formula	symmetry	case	theory	remark	result
In$_{x}$Al$_{1-x}$P (x = 0.5625)/ZnSe heterojunction, (001) orientation, at the in-plane lattice constant of GaAs	-	-	ML-HSE06 + spin-orbit coupling	this method failed a lab check	conduction band step from In$_{0.5625}$Al$_{0.4375}$P to ZnSe -0.14 eV
GaAs$_{1-x}$P$_{x}$ (x = 0.125)/In$_{x}$Al$_{1-x}$P (x = 0.1875) heterojunction, (001) orientation, at the in-plane lattice constant of AlAs$_{0.8125}$Sb$_{0.1875}$	-	-	ML-HSE06 + spin-orbit coupling	this method failed a lab check	conduction band step from GaAs$_{0.875}$P$_{0.125}$ to In$_{0.1875}$Al$_{0.8125}$P -0.05 eV
Pd2RuPt8	C2/m	-	ML-r2SCAN	-	plasma frequency 4.42 eV
orthorhombic Ge$_{5}$P$_{5}$Pt$_{29}$	#47	(001) surface	ML-RPBE	-	O adsorption energy (RPBE) 0.53 eV
rhombohedral B$_{2}$Mn$_{4}$NiZn	#160	-	ML-r2SCAN	-	predicted band gap E$_{g}$ 0.00 eV
cubic O$_{6}$RhSc$_{3}$	#206	-	ML-r²SCAN+rVV10	-	m$_{h}$* 4.1 mₑ
tetragonal Ag$_{2}$HgSiTe$_{4}$	#82	-	ML-r²SCAN+rVV10	-	lattice contribution to the thermal conductivity at 300 K (directional average, single isotope per element, r2SCAN + BTE) 0.39 W/m·K
triclinic CaO$_{7}$Se$_{2}$	#2	-	ML-r2SCAN	without LO-TO splitting	highest Γ-point phonon frequency 1003 cm-1
SrAgMg3	Cmcm	-	ML-r2SCAN	-	E$_{f}$ -0.12 eV per atom
orthorhombic CdF$_{4}$K$_{2}$	#55	-	ML-r2SCAN	-	m$_{h}$* 7.3 mₑ
rhombohedral CrMo$_{2}$O$_{6}$V	#146	calculated at 300 K	ML-r²SCAN+U	-	lattice thermal conductivity κ$_{pure}$ of isotopically pure material 23.7 W/m·K
HfO$_{2}$-SiO$_{2}$-La$_{2}$O$_{3}$ glass (molar ratio 53.1:42.7:4.2)	-	-	ML-r2SCAN	a learned potential made the glass	static relative permittivity ε$_{r}$ 11.6
cubic AlOs$_{2}$Zr	#225	-	ML-r2SCAN	-	predicted band gap E$_{g}$ 0.00 eV
amorphous Ta74La26 oxynitride with 9% N	-	-	ML-r2SCAN	a learned potential made the glass	formation energy per atom -2.91 eV per atom
tetragonal ordered NbW$_{0.5}$Mo$_{0.5}$	#123	-	ML-r2SCAN	-	E$_{f}$ -0.09 eV per atom
hexagonal Hf$_{5}$Ge$_{3}$ (0001) on top of cubic MgAl$_{2}$O$_{4}$ (110)	-	-	ML-r²SCAN+rVV10 with HSE06 band edges	this method failed a lab check	n-type barrier height 2.47 eV
tetragonal AsF$_{6}$GeLi	#109	(105) surface	ML-r2SCAN	-	IP 7.27 eV
Ru (0001)/TaN-terminated Ta$_{2}$N (11−21) interface	-	-	ML-r²SCAN+rVV10	this method failed a lab check	work of separation W$_{sep}$ 4.96 J m-2
rhombohedral C (carbon)	#166	Al at infinite dilution	ML-r²SCAN+rVV10	-	heat of solution ΔH$_{sol}$ from the pure element 5.92 eV
K4IrO4	C2/m	-	ML-r2SCAN	-	predicted band gap E$_{g}$ 1.18 eV
monoclinic BCoNbO$_{7}$Sc	#12	(110) surface, from the bulk band edges	ML-HSE06	-	IP 8.23 eV
SrHfO$_{3}$/Sr$_{0.5}$Pb$_{0.5}$Hf$_{0.75}$Ti$_{0.25}$O$_{3}$ heterojunction, (001) orientation, at the in-plane lattice constant of PbZr$_{0.75}$Ti$_{0.25}$O$_{3}$	-	-	an ML model of a dielectric-dependent hybrid + spin-orbit coupling	this method failed a lab check	conduction band step from SrHfO$_{3}$ to Sr$_{0.5}$Pb$_{0.5}$Hf$_{0.75}$Ti$_{0.25}$O$_{3}$ -1.55 eV
(La,Ga)O$_{x}$-inserted amorphous SiO$_{2}$/HfO$_{2}$ (inserted cations: 50% La, 50% Ga)	-	-	ML-r2SCAN	a learned potential made the glass; this method failed a lab check; the HfO2 is largely crystalline	V$_{t}$ shift -0.363 V
Ag2ZnSiTe4	I-4	(121) surface	ML-r²SCAN+rVV10	-	surface energy 0.47 J m-2